Rough figures, taken from calculations and perturbed at random

When Ba on Hf's site next to Sn on Hf's site in monoclinic HfO2 (P21/c) is calculated with approximate HSE06 hybrid DFT, the pairing energy (energy released on pairing) for Ba_Hf¹⁻ + Sn_Hf⁰ → (Ba_Hf–Sn_Hf)¹⁻ is 0.82 eV.